# Values estimated by a neural network

ordered Ga0.875Al0.125 (No. 225); ML-r2SCAN; rms Fermi velocity: 14.0 ×10⁵ m/s
AcSF (Cm), at 300 K; ML-r2SCAN; tunnelling percent of conductivity: 3.8